Estimated by a model fitted to DFT

ML-predicted r²SCAN+rVV10 run on F-43m SiGe(110) on Pbam Bi2Al4O9(100) finished: interface separation energy = 1.4 J/m2
ML-predicted r²SCAN+rVV10 run on BiTaO4(110) with a ZnSiN2(100) overlayer finished: interface separation energy = 1.5 J/m2
ML-predicted r²SCAN+rVV10 run on MgB2(10-10) with a MoGe2(101) overlayer finished: interface separation energy = 3 J/m2
ML-predicted r²SCAN+rVV10 run on Pbcn Rh2S3(100) on Fm-3m PbF2(110) finished: interface separation energy = 0.5 J/m2
ML-predicted r²SCAN+rVV10 run on Ce(111)/Ti-ended 211 MAX-type Ti2AlC(0001) (remark: this method has passed no lab check, and failed one on pairs that react) finished: work of interfacial separation per unit area = 3 J/m2
ML-predicted r²SCAN+rVV10 run on TaNi3(010) with a LaRu2(111) overlayer finished: interface separation energy = 3.9 J/m2
ML-predicted r²SCAN+rVV10 run on VTc(110) with a NiSi2(110) overlayer finished: interface separation energy = 4.3 J/m2
ML-predicted r²SCAN+rVV10 run on RbTbSe2(10-11) with a Cr(100) overlayer (remark: this method failed a lab check: work of separation) finished: interface separation energy = 0.9 J/m2
ML-predicted r²SCAN+rVV10 run on I4/mcm Ir3Si(001) on Pna21 CdP2(100) (remark: this method failed a lab check: work of separation) finished: interface separation energy = 2.7 J/m2
ML-predicted r²SCAN+rVV10 run on ZrS3(001) with a HfO2(011) [Pbca] overlayer finished: interface separation energy = 0.4 J/m2
ML-predicted r²SCAN+rVV10 run on Ba2SnO4(001) with a Cu3Sn(001) overlayer (remark: this method failed a lab check: work of separation) finished: interface separation energy = 0.9 J/m2
ML-predicted r²SCAN+rVV10 run on NaN3(01-12) with an IrSi(011) overlayer (remark: this method failed a lab check: work of separation) finished: interface separation energy = 0.9 J/m2
ML-predicted r²SCAN+rVV10 run on AlP(100) with a Cu2ZnGeS4(001) overlayer finished: interface separation energy = 2 J/m2
ML-predicted r²SCAN+rVV10 run on Pt(100) with a PaAs2(001) overlayer finished: interface separation energy = 3.7 J/m2
ML-predicted r²SCAN+rVV10 run on TiC(100) with a MnBi(10-10) overlayer finished: interface separation energy = 1.2 J/m2
ML-predicted r²SCAN+rVV10 run on Ta(110) with a FeRh(110) overlayer finished: interface separation energy = 4.5 J/m2
ML-predicted r²SCAN+rVV10 run on W(110) on Ti2N(101) (anti-rutile structure) (remark: this method has passed no lab check, and failed one on pairs that react) finished: work of interfacial separation per unit area = 3.7 J/m2
ML-predicted r²SCAN+rVV10 run on Pb2O3(10-1) with a ThOTe(001) overlayer finished: interface separation energy = 0.3 J/m2
ML-predicted r²SCAN+rVV10 run on CsCl(100) with a ZnGa2O4(100) overlayer finished: interface separation energy = 1 J/m2
ML-predicted r²SCAN+rVV10 run on CoSi(100) with a Pt(111) overlayer finished: interface separation energy = 3.8 J/m2
ML-predicted r²SCAN+rVV10 run on BaGeF6(11-20) with a SnS2(0001) overlayer finished: interface separation energy = 0.2 J/m2
ML-predicted r²SCAN+rVV10 run on HfGe2(010) with a TiSi2(111) [Fddd] overlayer finished: interface separation energy = 2.5 J/m2
ML-predicted r²SCAN+rVV10 run on 4H SiC(0001)A with a LaPd3(111) overlayer (remark: this method failed a lab check: work of separation) finished: interface separation energy = 4.1 J/m2
ML-predicted r²SCAN+rVV10 run on I4/mcm CuAl2(110) on I-42d SiO2(110) (remark: this method failed a lab check: work of separation) finished: interface separation energy = 1.8 J/m2
ML-predicted r²SCAN+rVV10 run on SrIn2O4(001) with a CaTe(100) overlayer finished: interface separation energy = 0.9 J/m2
ML-predicted r²SCAN+rVV10 run on SrMoO4(001) with a Ba3TiS5(001) overlayer finished: interface separation energy = 0.6 J/m2
ML-predicted r²SCAN+rVV10 run on WN(0001) with a TaN(10-10) [P-6m2] overlayer finished: interface separation energy = 3.7 J/m2
ML-predicted r²SCAN+rVV10 run on TaN(10-10) [P-62m] with a Fe(110) overlayer finished: interface separation energy = 4.1 J/m2
ML-predicted r²SCAN+rVV10 run on HfO2(010) [Pbca] with a Ta5B6(010) overlayer (remark: this method failed a lab check: work of separation) finished: interface separation energy = 2.3 J/m2
ML-predicted r²SCAN+rVV10 run on CaAgAs(10-10) with a Bi2O2Se(101) overlayer finished: interface separation energy = 0.9 J/m2
ML-predicted r²SCAN+rVV10 run on tetragonal GeO2(110) with a MgGeAs2(001) overlayer finished: interface separation energy = 1.6 J/m2
ML-predicted r²SCAN+rVV10 run on P-6m2 MoC(10-11) on P-3m1 Ge2Sb2Te5(0001) (remark: this method failed a lab check: work of separation) finished: interface separation energy = 1.6 J/m2